Rough figures, taken from calculations and perturbed at random

[approximate HSE06] cubic Y2O3, complex of O at an interstitial site and the Si_Y substitutional defect at nearest-neighbour separation (remark: the host may rearrange around Si_Y–O_i(+3)): energy released by the reaction Si_Y(+2) + O_i(+1) → Si_Y–O_i(+3) = 0.85 eV
[approximate HSE06] monoclinic ZrO2 (space group P21/c), nearest-neighbour configuration of Ga at a site normally held by Zr and Si occupying one Zr site (remark: some electrons of Ga_Zr–Si_Zr(-3) may be the host's own; the host may rearrange around Ga_Zr–Si_Zr(-3); some electrons of Si_Zr(-2) may be the host's own): binding energy for Ga_Zr(-1) + Si_Zr(-2) → Ga_Zr–Si_Zr(-3) = -0.04 eV
[approximate HSE06] Si-I, Pt_Si-Se_Si complex: pair binding energy (Pt_Si(0) + Se_Si(+1) → Pt_Si–Se_Si(+1)) = 1.67 eV
[approximate HSE06] Hf0.5Zr0.5O2 in hafnia's polar orthorhombic form, with Hf and Zr in alternate (001) planes, Ga in place of one Hf atom next to an Y_Zr substitution (remark: the host may rearrange around Ga_Hf–Y_Zr(+2); the host may rearrange around Ga_Hf(+1); the host may rearrange around Y_Zr(+1)): pair binding energy for a Fermi level at the host's own trapped hole's level = 1.45 eV
[approximate HSE06] hexagonal La2O3, single Zr atom replacing La and the Si-on-La substitution on neighbouring sites (remark: the host may rearrange around Si_La–Zr_La(0); a level of Zr_La(0) may be missing): E_B (neutral) = 1.15 eV
[approximate HSE06] β-Ga2O3, nearest-neighbor pair of a Sn_Ga substitution and C substituting for O: binding energy (attraction positive) for C_O(-2) + Sn_Ga(+1) → C_O–Sn_Ga(-1) = 1.53 eV
[approximate HSE06] rhombohedral LaAlO3 (space group R-3c), Hf on Al's site next to Hf on Al's site (remark: the host may rearrange around Hf_Al–Hf_Al(0)): binding energy when E_F lies at the conduction band's bottom = 0.85 eV
[approximate HSE06] InGaZnO4 (space group P2/m), Hf on In's site next to Li on Zn's site, an ordered alloy: binding energy (positive if they attract) (Hf_In(+1) + Li_Zn(+1) → Hf_In–Li_Zn(+2)) = 0.09 eV
[approximate HSE06] c-BN, complex of carbon replacing a boron atom and a boron vacancy: charge-neutral pair binding energy = 4.41 eV
[approximate HSE06] wurtzite GaN (space group P63mc), interstitial Li beside Mn substituting for Ga: charge-conserving binding energy for Mn_Ga(0) + Li_i(+1) → Mn_Ga–Li_i(+1) = 0.16 eV
[approximate HSE06] α-Al2O3 (space group R-3c), nearest-neighbour configuration of substitutional Zr on the Al site and the C_O substitutional defect (remark: C_O–Zr_Al(+5) may not be converged; the host may rearrange around C_O–Zr_Al(+5); C_O(+4) may not be converged): stabilization energy of the pair in C_O(+4) + Zr_Al(+1) → C_O–Zr_Al(+5) = -0.85 eV
[approximate HSE06] 4H-SiC, S_C-Ti_Si pair: binding energy for E_F pinned at the valence band's top = 0.49 eV
[approximate HSE06] monoclinic HfO2, first-neighbour pair formed by Ba at a site normally held by Hf and Al at a site normally held by Hf (remark: the host may rearrange around Al_Hf–Ba_Hf(-1); the host may rearrange around Ba_Hf(0)): defect-pair binding energy for Al_Hf(-1) + Ba_Hf(0) → Al_Hf–Ba_Hf(-1) = 2.15 eV
[approximate HSE06] bixbyite In2O3 (space group Ia-3), gallium on the indium site next to a nitrogen atom occupying an oxygen site (remark: the host may rearrange around Ga_In–N_O(+4)): binding energy (positive if they attract) (Ga_In(0) + N_O(+4) → Ga_In–N_O(+4)) = 0.39 eV
[approximate HSE06] sphalerite-type CdTe, one Ga atom in place of a host Cd atom next to Ga occupying one Cd site: binding energy (positive if they attract) (Ga_Cd(+1) + Ga_Cd(+1) → Ga_Cd–Ga_Cd(+2)) = 0.02 eV
[approximate HSE06] C (space group Fd-3m), Mg_C substitutional defect paired with a single C interstitial at nearest-neighbour distance (remark: Mg_C–C_i(0) has rearranged away from the named sites): binding energy (positive if they attract) (between neutral defects) = 4.74 eV